Properties predicted by machine learning for real and hypothetical materials.

B2 Ir5 Mg2 Sn1(111) (space group P4/mbm) by ML-r2SCAN -> E_vac − EF 4.46 eV
monolayer MoTe2 on Nb(110) by ML-r²SCAN+rVV10 -> work of adhesion W_adh for rigid separation 1.54 J/m2
Mo1 O7 Te2 (space group P-1), Ho substituting for Mo by ML-DD-RSH-CAM (remark: further charges may be stable; 4f levels left out) -> charge-state transition level (0/-) referenced to the VBM 2.01 eV
BaNiF6(10-10) (R-3m)/Ca3Ti2O7(110) (Cmc21) interface by ML-r²SCAN+rVV10 with HSE06 band edges -> VBM of BaNiF6 relative to Ca3Ti2O7 -2.87 eV
C2 Ga1 Pb2 Ti4 (space group P63/mmc) by ML-r2SCAN -> estimated VBM–CBM gap 0.00 eV
Mg1 O5 Se2 (space group Pbcn), Co substituting for O by ML-r²SCAN with HSE06 band edges (remark: further charges may be stable) -> charge-state transition level (0/-) referenced to the VBM 2.96 eV
Ac1 Mo2 O8 Rb1 (space group P4/nnc) by ML-r2SCAN (remark: without LO-TO splitting) -> maximum zone-center phonon frequency (no LO-TO splitting) 940 cm^-1
ZnSb2 (space group P43212), Ag on Sb's site by ML-HSE06 (remark: further charges may be stable) -> charge-state transition level (0/-) referenced to the VBM 0.52 eV
Ga2 Ni1 S4 (space group P-3m1) by ML-r²SCAN+rVV10 -> G 26.8 GPa
Ag1 F5 Os1(010) (space group C2/c), from the bulk band edges by ML-r2SCAN -> E_vac − E_VBM 6.63 eV
YP(100) (Fm-3m) on top of MgSe2(100) (Pa-3) by ML-r²SCAN+rVV10 (remark: this method failed a lab check) -> interfacial work of separation 0.69 J/m2
Al1 Ba3 Sb3(10-12) (space group P3121), from the bulk band edges by ML-HSE06 -> E_vac − E_VBM 3.46 eV
P-3m1 SnS2(0001) on I41/a SrZnF4(001) by ML-r²SCAN+rVV10 with HSE06 band edges -> VBM of SnS2 relative to SrZnF4 2.68 eV
Li1 Np1 O9 Ru1 Ta1 (space group R-3) by ML-HSE06 -> estimated VBM–CBM gap 1.60 eV
Zn2Al2Se5 (space group C2) by ML-r²SCAN and r²SCAN+rVV10 -> high-frequency dielectric constant ε∞ 5.78
Pd3 Sb2 Sn1 (space group P63/mmc), Pd hopping between interstitial positions, path: the easiest by ML-r²SCAN on a learned potential's paths -> Em 0.60 eV